{"compound": "Sr₂Ca₂Sb₂O", "space_group": "I4/mmm", "method": "ML-r2SCAN", "shear modulus [GPa]": 35.3}
{"compound": "GaSb/CdₓMg₁₋ₓSe (x = 0.3125), pseudomorphic on InP(001)", "method": "ML-HSE06 + SOC", "remark": "this method failed a lab check", "ΔEv (GaSb relative to Cd₀.₃₁₂₅Mg₀.₆₈₇₅Se) [eV]": 2.24}
{"compound": "beryllium thallium telluride BeTl₂Te₄", "space_group": "I-4", "system": "(100) face", "method": "ML-r2SCAN", "specific surface energy [J/m2]": 0.25}
{"compound": "Ca₂Sn₃H₈C₈O₁₇", "space_group": "P2₁/c", "method": "ML-HSE06", "estimated E_gap [eV]": 3.82}
{"compound": "CuHgPCl", "space_group": "I4/mmm", "method": "ML-r²SCAN+rVV10", "estimated E_gap [eV]": 0.00}
{"compound": "Sn₃AsSe₆", "space_group": "P2₁/m", "system": "(30-1) face", "method": "ML-r²SCAN+rVV10", "specific surface energy [J/m2]": 0.25}
{"compound": "RbAg(NO3)2", "space_group": "P21/c", "system": "(110) surface, from the bulk band edges", "method": "ML-r2SCAN", "E_vac − E_VBM [eV]": 6.14}
{"compound": "RhAl3S3", "space_group": "P1", "method": "ML-r2SCAN", "mh* [m_0]": 1.01}